Calculated results with some random noise added

The Li interstitial, q = +1 in GaAs (zinc-blende) was studied in approximate r2SCAN, where its long-range migration barrier (in all three dimensions) equals 1.07 eV.
Within approximate HSE06, Mn interstitial in charge state +3 in tetragonal SrTiO3 (unpaired electrons: 4) is found to have a kinetic barrier to long-range diffusion (in all three dimensions) of 1.62 eV.
Interstitial O atoms in CoSi2 (fluorite-type) was studied in approximate r2SCAN, where its migration barrier (in all three dimensions) equals 1.28 eV.
Interstitial P, q = -1 in YF3 (orthorhombic) was studied in approximate r2SCAN, where its migration barrier (along [0 1 0]) equals 1.14 eV.
Pd migration by the interstitial mechanism in Y3Al5O12 in Ia-3d (garnet, charge 0) was studied in approximate r2SCAN, where its migration enthalpy (in all three dimensions) equals 1.13 eV.
Within approximate r2SCAN, vacancy-mediated Y diffusion in GaP in F-43m (zinc-blende, on Ga's site, paired with a vacancy of Ga, charge -3) is found to have a hopping barrier for long-range diffusion (in all three dimensions) of 2.31 eV.
Interstitial Fe diffusion in SnO in P4/nmm (tetragonal, charge +1, unpaired electrons: 3) was studied in approximate r2SCAN, where its hopping barrier for long-range diffusion (within the (0 0 1) plane) equals 0.67 eV.
Cl substituting S and migrating via a S vacancy, q = +1 in WS2 in P63/mmc (bulk 2H) was studied in approximate r2SCAN (remark: At the highest saddle the closed shell isn't the lowest electronic state), where its long-range migration barrier (at least along [1 0 0]) equals 3.66 eV.
The +4 state of Hf on interstitial sites in θ-Al2O3 was studied in approximate HSE06 (remark: The lowest form distorts the whole of the smaller supercell, so paths through it had only the larger one's lighter search; In r2SCAN a form with the displaced host atom further from the guest, or the host further rearranged, lies up to 0.3 eV below the lowest compact form), where its migration barrier (along [0 1 0]) equals 1.8 eV.
Within approximate r2SCAN, aluminum hopping via vacancies in ZnO in P63mc (wurtzite, on Zn's site, paired with a vacancy of Zn, charge -1) is found to have an activation energy for migration (within the (0 0 1) plane) of 1.53 eV.
H(i)(+1) in bixbyite In2O3 was studied in approximate r2SCAN, where its kinetic barrier to long-range diffusion (in all three dimensions) equals 1.16 eV.
Within approximate r2SCAN, Sn substituting Ge and migrating via a Ge vacancy in the -4 charge state in GeO2 (rutile) is found to have a migration energy (along [0 0 1]) of 2.86 eV.
Within approximate r2SCAN, the As_Te–V_Te complex, q = +1 in CdTe (zinc-blende) is found to have a migration enthalpy (in all three dimensions) of 0.82 eV.
Cu migration by the vacancy mechanism in TaC in Fm-3m (rock-salt, on Ta's site, paired with a vacancy of Ta) was studied in approximate r2SCAN, where its diffusion barrier (in all three dimensions) equals 4.14 eV.
The +1 state of the N_O–V_O complex in HfO2 in P21/c (monoclinic) was studied in approximate r2SCAN, where its migration barrier (along [1 -1 0]) equals 2.57 eV.
W migration by the vacancy mechanism in ZrN in Fm-3m (rock-salt, on Zr's site, paired with a vacancy of Zr) was studied in approximate r2SCAN (remark: The lowest form has the vacancy as far from the guest as the definition allows, so they may repel, and be kept together only by the definition), where its diffusion barrier (in all three dimensions) equals 3.81 eV.
Within approximate r2SCAN, He migration by the interstitial mechanism in C in Fd-3m (diamond-cubic, charge 0) is found to have a diffusion barrier (in all three dimensions) of 2.24 eV.
Zirconium migration by the interstitial mechanism in AlAs in F-43m (zinc-blende, charge +1, unpaired electrons: 3) was studied in approximate r2SCAN (remark: If the spin changes on the way, to 1 unpaired electrons, the barrier in r2SCAN could be as low as 1.82 eV), where its rate-limiting migration barrier (in all three dimensions) equals 2.09 eV.
Within approximate HSE06, Cu in interstitial configuration with charge 0 in Si in Fd-3m (diamond-cubic, unpaired electrons: 1) (remark: At the lowest form or the saddle a carrier is only weakly bound, and spreads over much of the supercell) is found to have a migration energy (in all three dimensions) of 0.45 eV.
Interstitial Co atoms in the +3 charge state in ZrO2 (monoclinic, unpaired electrons: 2) was studied in approximate HSE06 (remark: If the spin changes on the way, to 4 unpaired electrons, the barrier in r2SCAN could be as low as 2.93 eV), where its kinetic barrier to long-range diffusion (within the (1 0 0) plane) equals 2.7 eV.
Mo_int in the +3 charge state in ZnSe (zinc-blende, unpaired electrons: 3) was studied in approximate r2SCAN, where its migration enthalpy (in all three dimensions) equals 1.39 eV.
Interstitially diffusing Co, q = 0 in SiC in P63mc (4H, unpaired electrons: 1) was studied in approximate r2SCAN, where its kinetic barrier to long-range diffusion (within the (0 0 1) plane) equals 1.71 eV.
The interstitial Sb atom with charge -1 in HfZrO4 in Pc (ordered ferroelectric) was studied in approximate r2SCAN (remark: In r2SCAN a form with the displaced host atom further from the guest, or the host further rearranged, lies up to 0.4 eV below the lowest compact form), where its diffusion barrier (along [0 0 1]) equals 0.92 eV.
Diffusing He interstitials in Co in P63/mmc (hcp) was studied in approximate r2SCAN, where its migration energy (in all three dimensions) equals 0.94 eV.